ML-r2SCAN+rVV10 predicts that 1L-HfS2 supported on Zn(10-10) has an unrelaxed W_sep of 0.43 J/m2.

ML-r2SCAN+rVV10 predicts that 1L-PtSe2 supported on TiN(100) has an unrelaxed W_sep of 1.02 J/m2.

ML-r2SCAN+rVV10 predicts that monolayer arsenene on AuIn2(111) has an unrelaxed W_sep of 0.49 J/m2.

ML-r2SCAN+rVV10 gives monolayer WSi2N4 on NiSi2(111) an unrelaxed W_sep of 0.32 J/m2.

ML-r2SCAN+rVV10 gives 1L-SnS supported on Ni(111) an unrelaxed W_sep of 1.68 J/m2.

ML-r2SCAN+rVV10 predicts that 1L-BiOI supported on PdTe2 has an unrelaxed W_sep of 0.23 J/m2.

ML-r2SCAN+rVV10 predicts that 1L-α-In2Se3 (tetrahedral In down) supported on Pb(100) has an unrelaxed W_sep of 0.28 J/m2.

ML-r2SCAN+rVV10 gives monolayer ZrS3 on TiN(100) an unrelaxed W_sep of 1.31 J/m2.